Machine-learning estimates, not calculations

formula & symmetry & case & functional & remark & result \\
\hline
HfO2 & Pca21 & one Ag atom in place of a host Hf atom next to Sr on the Hf sublattice & estimated HSE06 & shallow levels aren't counted & ε(-2/-3) referenced to the valence band edge 1.58 eV \\
ZB GaAs & - & Na at a Ga site next to Si on the As site & ML-HSE06 & shallow levels aren't counted & +1/0 thermodynamic level (from VBM) 0.04 eV \\
quartz (SiO2) & P3221 & nearest-neighbor pair of Zn on the Si site and As on the Si site & ML-predicted HSE06 & shallow levels aren't counted & (0/-1) level measured from the valence band maximum 1.86 eV \\
3C-SiC & F-43m & vacancy on the Si site beside substitutional As on the C sublattice & ML-estimated HSE06 & shallow levels aren't counted & E(+1/0) − E_VBM 0.47 eV \\